{"compound": "SiO2(110) [I-42d] on Mn3Ga(001)", "method": "ML-r²SCAN+rVV10", "remark": "this method failed a lab check", "work of separation (WoS) [J/m2]": 2.11}
{"compound": "P-3m1 MgBr2(0001) on Pn-3m SiC2N4(111)", "method": "ML-r²SCAN+rVV10", "remark": "this method failed a lab check", "work of separation (WoS) [J/m2]": 0.26}
{"compound": "Gd2O3(110) on BaSrTi2O6(110) [perovskite (100)]", "method": "ML-r²SCAN+rVV10", "remark": "this method failed a lab check", "work of separation (WoS) [J/m2]": 2.20}
{"compound": "Si3Ge(112) [diamond structure (110)] on Bi12SiO20(100)", "method": "ML-r²SCAN+rVV10", "remark": "this method failed a lab check", "work of separation (WoS) [J/m2]": 1.72}
{"compound": "ZnSb(100) on K2PtCl4(001)", "method": "ML-r²SCAN+rVV10", "remark": "this method failed a lab check", "work of separation (WoS) [J/m2]": 0.15}
{"compound": "BaAg2(112) on SrCuAs(0001)", "method": "ML-r²SCAN+rVV10", "remark": "this method failed a lab check", "work of separation (WoS) [J/m2]": 1.08}
{"compound": "NbTe2(20-1) on trigonal SiO2(10-10)", "method": "ML-r²SCAN+rVV10", "remark": "this method failed a lab check", "work of separation (WoS) [J/m2]": 0.60}
{"compound": "IrO2(101) on B6P(10-11)", "method": "ML-r²SCAN+rVV10", "remark": "this method failed a lab check", "work of separation (WoS) [J/m2]": 4.02}
{"compound": "Ccce AuSn4(010) on I-4 Cu2ZnSnS4(100)", "method": "ML-r²SCAN+rVV10", "remark": "this method failed a lab check", "work of separation (WoS) [J/m2]": 0.87}
{"compound": "LaCu2(0001) on cubic GeTe(100)", "method": "ML-r²SCAN+rVV10", "remark": "this method failed a lab check", "work of separation (WoS) [J/m2]": 1.88}
{"compound": "NiF2(100) on SrH2(100)", "method": "ML-r²SCAN+rVV10", "remark": "this method failed a lab check", "work of separation (WoS) [J/m2]": 1.78}
{"compound": "TaN(10-10) [P-6m2] on HfSi(001)", "method": "ML-r²SCAN+rVV10", "remark": "this method failed a lab check", "work of separation (WoS) [J/m2]": 2.15}